Machine-learning estimates, not calculations

Within surrogate r2SCAN+rVV10, Im-3m Na(110) on P63/mcm Y5Ge3(10-10) is found to have a work of separation per unit area of 0.96 J/m2. Within surrogate r2SCAN+rVV10, Cr<sub>2</sub>AlC (10-10) (P6<sub>3</sub>/mmc)/VNi<sub>3</sub> (101) (I4/mmm) is found to have a work of separation per unit area of 3.88 J/m2. RuAl (110)/Nb<sub>2</sub>C (0001) was studied in surrogate r2SCAN+rVV10 (remark: this method has passed no lab check, and failed one on pairs that react), where its interface separation energy equals 5.04 J/m2. Pmmn Cu3Al(001) on I4/mmm Pt2Si(112) was studied in surrogate r2SCAN+rVV10, where its work of separation per unit area equals 2.96 J/m2. Within surrogate r2SCAN+rVV10, Re (0001)/YB-ended YB<sub>2</sub> (11−21) (remark: this method has passed no lab check, and failed one on pairs that react) is found to have an interface separation energy of 4.28 J/m2. Nb<sub>3</sub>Ge (100) (Pm-3n)/Dy (0001) (P6<sub>3</sub>/mmc) was studied in surrogate r2SCAN+rVV10, where its work of separation per unit area equals 3.16 J/m2. Zr<sub>2</sub>Si (101) (I4/mcm)/CuGaSe<sub>2</sub> (103) (I-42d) was studied in surrogate r2SCAN+rVV10 (remark: this method failed a lab check: work of separation), where its work of separation per unit area equals 2.5 J/m2. Within surrogate r2SCAN+rVV10, KCl (100) (Fm-3m)/ZnWO<sub>4</sub> (110) (P2/c) is found to have a work of separation per unit area of 0.55 J/m2.